Predictions of a model fitted to DFT:

According to ML-DFT-r2SCAN, Cs4U5O15 [P4/mmm, tetragonal] has a formation energy from the elements of -3.16 eV per atom.
According to ML-r2SCAN with hybrid band edges, an a-B0.6Hf0.4O1.46N0.16/MoTe2 monolayer gate stack (remark: a learned potential made the glass; this method failed a lab check) has an Ec(insulator) - Ec(semiconductor) of 1.94 eV.
At the ML-r2SCAN+rVV10 with HSE06 band edges level, HfSe2 monolayer on a ZrN (100) electrode (remark: this method failed a lab check) shows a Schottky barrier height for electrons of 0.13 eV.
According to ML-DFT-r2SCAN, AuGe4Te5 [I4/mmm, tetragonal] has a K0 of 55 GPa.
At the ML-DFT-r2SCAN level, Hf7Cu3As4O27 [C222, orthorhombic] shows an estimated E_gap of 1.31 eV.
At the ML-r2SCAN+rVV10 with HSE06 band edges level, monoclinic AlWO4 (20-1) covered by cubic CsPbBr3 (100) shows an Ev(film) - Ev(substrate) of 2.04 eV.
According to ML-r2SCAN+rVV10, Ba2CuInS4 [P2_1/m, monoclinic] has an orientation-averaged linear expansion coefficient α(300 K) of 16.1 ppm/K.
At the ML-DFT-r2SCAN level, a-Si0.53La0.31Sc0.1Al0.06O1.765 (remark: a learned potential made the glass) shows a per-atom formation energy of -3.29 eV per atom.
At the ML model of a learned potential level, a-TaOxNy (N/(N+O) = 0.17) shows a ρ_mass of 6.09 g/cm3.
According to ML-r2SCAN+rVV10 with HSE06 band edges, Li in an interstitial position (Li_i) in Mg2Cd3TeS4 [I-4m2, tetragonal] (optimal growth conditions for forming the defect) (remark: further charges may be stable) has an energy of defect formation with the Fermi level at the gap centre of 0.45 eV.
At the ML-HSE06+D3 level, Rb4Na3BaSbTe3 [C2/m, monoclinic] shows a formation energy from the elements of -1.11 eV per atom.
At the ML-r2SCAN+rVV10 level, bilayer ZrTeS (remark: this method failed a lab check) shows a separation work of 0.283 J m⁻².
According to ML-DFT-r2SCAN, Be4SiN4 [Pmm2, orthorhombic] (temperature: 300) has an isotopically pure average lattice thermal conductivity at room temperature (r2SCAN, BTE) of 67 W/(m K).
According to ML-RPBE, Ni5AgAl4(001) [P4/mmm, tetragonal] has a RPBE-calculated hydrogen adsorption energy ΔE_H* of 0.03 eV.
At the ML-r2SCAN+rVV10 level, a-Al0.34B0.33Zn0.33O1.335 (remark: a learned potential made the glass) shows an energy of formation ΔEf of -2.50 eV per atom.
At the ML-r2SCAN+U level, CrZr2F9 [C2, monoclinic] shows a formation energy from the elements of -3.65 eV per atom.
According to ML-DFT-r2SCAN, Ba2Ca(O2)3 [C2/c, monoclinic] has a hole effective mass of 3.3 m_0.
According to ML-DFT-r2SCAN, CaPbAc2O6 [P2_1/c, monoclinic] has an estimated E_gap of 2.90 eV.
At the ML-DFT-r2SCAN level, Au11W5 [Pm, monoclinic] shows a shear elastic modulus of 46.8 GPa.
At the ML-r2SCAN+rVV10 level, C-terminated MoC (0001) covered by Ru (0001) (remark: this method failed a lab check) shows a work of interfacial separation per unit area of 6.54 J m⁻².
According to ML-DFT-r2SCAN, Zn3Fe3Sb2Rh10Au6 [I4/mmm, tetragonal] has a K0 of 178 GPa.
According to ML-r2SCAN+rVV10 and HSE06, BaCaBeS3 [Pnma, orthorhombic] has a static dielectric constant ε0 of 11.3.
According to ML-DFT-r2SCAN, CoRh5Ir6 [Immm, orthorhombic] has a ħω_p of 4.84 eV.
At the ML-DFT-r2SCAN level, Lu5Si4 [Pnma, orthorhombic] shows a formation energy from the elements of -0.80 eV per atom.